Machine-learning estimates, not calculations

{"formula": "monoclinic HfO2", "sg": "P21/c", "case": "Ba on Hf's site next to Sr on Hf's site", "xc": "ML-estimated HSE06", "complex binding energy for total charge -4 [eV]": -0.38}